Estimates, from a fitted model

Columns: ML-estimated band gap [electron volts]; ML-estimated enthalpy of formation [eV/atom]
Y2.5La0.5OsO7, 1.3 -3.08
MgTa1.6Nb0.4O6, 4.0 -3.09
Y0.2Nd0.8ScO3, 5.6 -3.89
K4(HfS5)3, 2.6 -1.27
K6Ge2O7, 4.5 -2.01
Nd1.6Sm0.4Sn2O7, 4.4 -2.88
Cr2Ge2Te4Se, 0.36 -0.33
SrLu0.9CuBi0.1Se3 (space group Cmcm), 1.9 -1.62
SrSnCu2Se4, 1.6 -0.82
Bi2I4O12.48S0.52 (space group P212121), 3.2 -0.75
CsS0.96Se0.04, 2.5 -1.16
BaSc0.3B0.7AgS3, 2.4 -1.31
YbNdO3, 4.0 -3.75
Ag8SiSe6, 1.1 -0.23
ordered Al0.5Ga0.5Sb, 1.2 -0.25
Li0.03Zn0.97Ge1.1Ga0.9N3, 3.1 -0.49
Cs2NbKSe4, 2.5 -1.29
CeTl2Te2S7, 1.7 -0.61
Sc2CdO4 (space group Fd-3m), 4.6 -3.19
KNb3(CrO3)4, 1.2 -2.58
Ge2S0.25Te0.75Se, 0.78 -0.24
La2MgPtS6 (space group P21/c), 1.4 -1.70
NdScTe3, 0.48 -1.55
SrPd(BrO3)4, 2.2 -0.46
K3V2AsS11, 1.7 -0.84
AlSiAgS4, 3.6 -0.90
Na2ZnSnS4, 2.6 -0.99
BeSiAg2S4, 3.5 -0.68
K4NF, 1.7 -0.94
MgZr0.88Ti0.12O3, 4.7 -3.47
HoSc0.95Al0.05O3 (space group Pnma), 6.0 -3.93
Zn1.9Ni0.1AsN3, 2.7 -0.17